Estimates for ideal, clean interfaces

Fm-3m CaF2(110) on Cc Cu2GeSe3(010) by ML-predicted r2SCAN+rVV10 → work of separation 0.67 J/m²
interface between Cd(0001) and Ti-terminated TiB2(0001) by ML-predicted r2SCAN+rVV10 (remark: this method has passed no lab check, and failed one on pairs that react) → work of separation 3.21 J/m²
R-3m PtCoO2(0001) on P63/mmc Mg(0001) by ML-predicted r2SCAN+rVV10 → work of separation 4.68 J/m²
bcc W(110) on top of cubic NaCl(110) by ML-predicted r2SCAN+rVV10 (remark: this method failed a lab check: work of separation) → work of separation 0.58 J/m²
orthorhombic HfSi2(010) on top of monoclinic MgGeO3(110) by ML-predicted r2SCAN+rVV10 (remark: this method failed a lab check: work of separation) → work of separation 1.37 J/m²
AlB2-type YSi2(10-11) on top of orthorhombic Fe3Al2Si4(001) by ML-predicted r2SCAN+rVV10 → work of separation 2.65 J/m²
hexagonal Ta2GaC(0001) on top of bcc Li(100) by ML-predicted r2SCAN+rVV10 → work of separation 2.39 J/m²
Fm-3m LuS(100) on Fm-3m SrS(100) by ML-predicted r2SCAN+rVV10 (remark: this method failed a lab check: work of separation) → work of separation 0.45 J/m²
hexagonal MoN(10-10) on top of orthorhombic LaAsTe(001) by ML-predicted r2SCAN+rVV10 (remark: this method failed a lab check: work of separation) → work of separation 1.32 J/m²
cubic PtAl(100) on top of cubic TiN(100) by ML-predicted r2SCAN+rVV10 → work of separation 1.68 J/m²
α-Pt2Si(100) on top of orthorhombic Pt3Ge2(001) by ML-predicted r2SCAN+rVV10 → work of separation 2.38 J/m²
R-3m Bi(01-12) on Pbcn AlTaO4(010) by ML-predicted r2SCAN+rVV10 (remark: this method failed a lab check: work of separation) → work of separation 0.45 J/m²
tetragonal Ta2Ni(101) on top of delafossite PtCoO2(0001) by ML-predicted r2SCAN+rVV10 → work of separation 6.91 J/m²
cubic Ir(111) on top of rhombohedral NaYS2(0001) by ML-predicted r2SCAN+rVV10 (remark: this method failed a lab check: work of separation) → work of separation 0.63 J/m²
orthorhombic NiSi(111) on top of rhombohedral RbLuO2(10-14) by ML-predicted r2SCAN+rVV10 (remark: this method failed a lab check: work of separation) → work of separation 1.07 J/m²
interface between Ag(111) and YOF(0001) by ML-predicted r2SCAN+rVV10 (remark: this method failed a lab check: a work of adhesion's change between two substrates) → work of separation 0.46 J/m²